* W(110) on RuO2(101) (rutile structure): ML-r2SCAN+rVV10 (remark: this method failed a lab check) separation work 4.40 J/m2
* Pd (111) bonded to Mo5Si3 (101): ML-r2SCAN+rVV10 (remark: this method failed a lab check) separation work 4.38 J/m2
* CuPd (110) bonded to VSi2 (0001): ML-r2SCAN+rVV10 (remark: this method failed a lab check) separation work 3.86 J/m2
* Ta (110) bonded to IrO2 (101): ML-r2SCAN+rVV10 (remark: this method failed a lab check) separation work 5.53 J/m2
* Pt (111) bonded to RhSi (001): ML-r2SCAN+rVV10 (remark: this method failed a lab check) separation work 3.84 J/m2
* Sc (0001) bonded to S-terminated Ti2SC (0001): ML-r2SCAN+rVV10 (remark: this method failed a lab check) separation work 3.73 J/m2
* AgMg (110) bonded to Si2N2O (010): ML-r2SCAN+rVV10 (remark: this method failed a lab check) separation work 1.97 J/m2
* Co (0001) bonded to TiSi (001): ML-r2SCAN+rVV10 (remark: this method failed a lab check) separation work 3.67 J/m2
* Nb (110) bonded to TaSi2 (0001): ML-r2SCAN+rVV10 (remark: this method failed a lab check) separation work 4.81 J/m2
* Ag(001) on LiCl(110) (rock salt structure): ML-r2SCAN+rVV10 (remark: this method failed a lab check) separation work 0.46 J/m2
* In (101) bonded to NaTaO3 (010): ML-r2SCAN+rVV10 (remark: this method failed a lab check) separation work 0.46 J/m2
* Os (0001) bonded to tetragonal zirconia-type ZrO2 (101): ML-r2SCAN+rVV10 (remark: this method failed a lab check) separation work 1.57 J/m2
* Pb(001) on Zr-ended SrZrO3(101) (orthorhombic perovskite structure): ML-r2SCAN+rVV10 (remark: this method failed a lab check) separation work 0.54 J/m2
* Au (111) bonded to V2O5 (001): ML-r2SCAN+rVV10 (remark: this method failed a lab check) separation work 0.48 J/m2
* Ag (111) bonded to zinc blende-type BN (110): ML-r2SCAN+rVV10 (remark: this method failed a lab check) separation work 0.61 J/m2
* K (110) bonded to La2O3 (0001): ML-r2SCAN+rVV10 (remark: this method failed a lab check) separation work 0.26 J/m2
* Fe(110) on Ti-ended Ti2GaC(0001) (211 MAX structure): ML-r2SCAN+rVV10 (remark: this method failed a lab check) separation work 4.90 J/m2
* Na(110) on ZrN(110) (rock salt structure): ML-r2SCAN+rVV10 (remark: this method failed a lab check) separation work 1.48 J/m2
* AgMg(110) on Al2O3(01−12) (corundum structure): ML-r2SCAN+rVV10 (remark: this method failed a lab check) separation work 1.25 J/m2
* Rh (001) bonded to NbN (110): ML-r2SCAN+rVV10 (remark: this method failed a lab check) separation work 4.37 J/m2
* Ta (110) bonded to TaN-terminated ε-TaN-type TaN (11−21): ML-r2SCAN+rVV10 (remark: this method failed a lab check) separation work 3.96 J/m2
* La(111) on HfC(110) (rock salt structure): ML-r2SCAN+rVV10 (remark: this method failed a lab check) separation work 3.83 J/m2
* Al (111) bonded to Pb-terminated PbTiO3 (100): ML-r2SCAN+rVV10 (remark: this method failed a lab check) separation work 0.70 J/m2
* Pd (001) bonded to Ti-terminated Ti3AlC2 (0001): ML-r2SCAN+rVV10 (remark: this method failed a lab check) separation work 5.76 J/m2
* Mg(0001) on La-ended La2SiO5(010) (X1 oxyorthosilicate structure): ML-r2SCAN+rVV10 (remark: this method failed a lab check) separation work 0.76 J/m2
* W (110) bonded to NbB (010): ML-r2SCAN+rVV10 (remark: this method failed a lab check) separation work 5.14 J/m2
* K(110) on LiGaO2(100) (β-NaFeO2 structure): ML-r2SCAN+rVV10 (remark: this method failed a lab check) separation work 1.08 J/m2
* CuPd (110) bonded to NbO (110): ML-r2SCAN+rVV10 (remark: this method failed a lab check) separation work 3.10 J/m2
* Pb(001) on CaZrO3(001) (orthorhombic perovskite structure): ML-r2SCAN+rVV10 (remark: this method failed a lab check) separation work 0.50 J/m2
* Be(0001) on Ca-ended CaSnO3(010) (orthorhombic perovskite structure): ML-r2SCAN+rVV10 (remark: this method failed a lab check) separation work 1.12 J/m2
* Rh(001) on V2C(111) (ζ-Fe2N structure): ML-r2SCAN+rVV10 (remark: this method failed a lab check) separation work 4.91 J/m2
* RuAl (110) bonded to VN (001): ML-r2SCAN+rVV10 (remark: this method failed a lab check) separation work 2.50 J/m2